* Al3Tb5Se2 (space group R-3m), (0001) facet: ML-r2SCAN γ_surf 1.1 J/m²
* Cu2AgSbTe4 (space group I-4), (1 0 0) facet: ML-r2SCAN γ_surf 0.3 J/m²